A fitted model's guesses for known or invented materials:

crystal & symmetry & theory & resistivity ρ at 300 K [uOhm cm] \\
\hline
Zr$_4$SiN$_2$ & Cmcm & ML-DFT-r2SCAN & 63 \\
TiHf$_3$Be$_4$Ge$_4$ & P$\bar{6}$m2 & ML-DFT-r2SCAN & 17 \\
LuRh$_2$Tl & Fm$\bar{3}$m & ML-DFT-PBEsol & 12 \\
BaPt & P4$_2$/nmc & ML-DFT-r2SCAN & 30 \\
Sr$_3$Ti$_2$Al$_{12}$Ni$_2$Mo$_3$ & C2/m & ML-DFT-r2SCAN & 69 \\
ordered Cs$_{0.5}$Rb$_{3.5}$Br & R$\bar{3}$m & ML-DFT-r2SCAN & 13 \\
YbZn2 & P63/mmc & ML-DFT-r2SCAN & 22 \\
La2Pr2Al7Ga6Ni4 & P-6m2 & ML-DFT-r2SCAN & 30 \\
Mn2Te3 & P-3m1 & ML-DFT-PBEsol & 57 \\
Pt3Zr & Pnma & ML-DFT-r2SCAN & 26 \\
La$_6$Al$_3$ZnNi$_2$Ag$_6$ & Amm2 & ML-DFT-r2SCAN & 108 \\
Nd$_3$Mg$_6$Tl$_5$Bi$_2$Pd & Cc & ML-DFT-r2SCAN & 67 \\